Machine-learning estimates, not calculations

When a Sn(101)/ZrSiO4(100) junction is calculated with ML-r2SCAN+rVV10 (remark: this method failed a lab check: work of separation), the work of separation is 0.59 J/m².

When the interface between Ca(001) and KCl(001) is calculated with ML-r2SCAN+rVV10 (remark: this method failed a lab check: a work of adhesion's change between two substrates), the work of separation is 0.22 J/m².

We ran ML-r2SCAN+rVV10 on a RbHoS2(0001)/La2O2Te(101) junction and found that its work of separation is 0.85 J/m².

We ran ML-r2SCAN+rVV10 on a SrHg(110)/Ba5Nb4O15(0001) junction (remark: this method failed a lab check: work of separation) and found that its work of separation is 0.88 J/m².

When a Ti4O5(101)/Nb3S4(10-10) junction is calculated with ML-r2SCAN+rVV10, the work of separation is 2.19 J/m².

We ran ML-r2SCAN+rVV10 on a CdF2(111)/CaO(100) junction and found that its work of separation is 0.98 J/m².

When R-3m Ti5Al2C3(0001) on P212121 GeF2(100) is calculated with ML-r2SCAN+rVV10 (remark: this method failed a lab check: work of separation), the work of separation is 2.86 J/m².

We ran ML-r2SCAN+rVV10 on a TiB(001)/AlB2(10-11) junction and found that its work of separation is 3.77 J/m².

When a TbHg(100)/MgTe(10-10) junction is calculated with ML-r2SCAN+rVV10 (remark: this method failed a lab check: work of separation), the work of separation is 1.27 J/m².

When a Ni3Sn4(100)/AgBr(100) junction is calculated with ML-r2SCAN+rVV10 (remark: this method failed a lab check: work of separation), the work of separation is 1.48 J/m².

We ran ML-r2SCAN+rVV10 on a ZrRu(100)/PdSi(011) junction and found that its work of separation is 4.27 J/m².

We ran ML-r2SCAN+rVV10 on a Fe(110)/trigonal SiO2(10-11) junction (remark: this method failed a lab check: work of separation) and found that its work of separation is 2.6 J/m².

When P42/mnm RuO2(100) on Pnma LaGaO3(001) is calculated with ML-r2SCAN+rVV10 (remark: this method failed a lab check: work of separation), the work of separation is 2.39 J/m².

When a hexagonal MoS2(0001)/monoclinic Ga2O3(100) junction is calculated with ML-r2SCAN+rVV10, the work of separation is 0.36 J/m².

We ran ML-r2SCAN+rVV10 on a Mo3Ge(100)/Al(110) junction and found that its work of separation is 3.92 J/m².

We ran ML-r2SCAN+rVV10 on an In(001)/Au(110) junction and found that its work of separation is 2.14 J/m².

We ran ML-r2SCAN+rVV10 on a TiO(201)/CsAu(110) junction (remark: this method failed a lab check: work of separation) and found that its work of separation is 1 J/m².

We ran ML-r2SCAN+rVV10 on the interface between Ni(111) and TaSi2(11−21) (remark: this method has passed no lab check, and failed one on pairs that react) and found that its work of separation is 4.46 J/m².

We ran ML-r2SCAN+rVV10 on a ScNi2(111)/rhombohedral Al2O3(0001) junction (remark: this method failed a lab check: work of separation) and found that its work of separation is 3.33 J/m².

We ran ML-r2SCAN+rVV10 on a SrHg(100)/Ta3N5(001) junction (remark: this method failed a lab check: work of separation) and found that its work of separation is 1.95 J/m².

When R-3m HgIn(01-12) on R-3m KPrO2(10-14) is calculated with ML-r2SCAN+rVV10 (remark: this method failed a lab check: work of separation), the work of separation is 0.65 J/m².

We ran ML-r2SCAN+rVV10 on P63/mmc Sm(0001) on P212121 BaSiO3(001) (remark: this method failed a lab check: work of separation) and found that its work of separation is 0.94 J/m².

We ran ML-r2SCAN+rVV10 on an Al(110)/SrNiF6(11-20) junction (remark: this method failed a lab check: work of separation) and found that its work of separation is 3.7 J/m².

We ran ML-r2SCAN+rVV10 on a K(110)/NbSb2(20-1) junction and found that its work of separation is 1.07 J/m².

We ran ML-r2SCAN+rVV10 on P6/mmm TiB2(0001) on P-3m1 CaZn2As2(10-11) (remark: this method failed a lab check: work of separation) and found that its work of separation is 2.45 J/m².

When P6/mmm LaZn5(10-10) on P6/mmm NbAu2(11-20) is calculated with ML-r2SCAN+rVV10, the work of separation is 3.06 J/m².

We ran ML-r2SCAN+rVV10 on a ZrTe(10-11)/Dy(10-10) junction and found that its work of separation is 2.06 J/m².

When a TaSb2(001)/YRh2(100) junction is calculated with ML-r2SCAN+rVV10, the work of separation is 3.55 J/m².

We ran ML-r2SCAN+rVV10 on a NbAs2(001)/TaAs2(20-1) junction and found that its work of separation is 2.42 J/m².

When a CuGaSe2(110)/cubic GaN(110) junction is calculated with ML-r2SCAN+rVV10, the work of separation is 0.89 J/m².

When a Ti5Se4(100)/SnSe2(0001) junction is calculated with ML-r2SCAN+rVV10 (remark: this method failed a lab check: work of separation), the work of separation is 0.47 J/m².

When a Bi(0001)/PtSi(101) junction is calculated with ML-r2SCAN+rVV10, the work of separation is 1.09 J/m².